ML-r2SCAN predicts that Zn3WN4 (Pmn21) has a volume of 12.2 Å³ per atom.
ML-r2SCAN predicts that tetragonal CuSbGeS₄ (I4̄) has a zero point energy of 36.5 meV/atom.
ML-r2SCAN predicts that monoclinic TaNb₅B₆ (C2/m) has a states at Fermi level of 0.236 per eV per atom.
ML-r2SCAN+rVV10 predicts that a neutral Ti vacancy in TiVGa6Ni8Pd10 (P4/mmm) has a change of the net moment by a vacancy of 0.277 μB.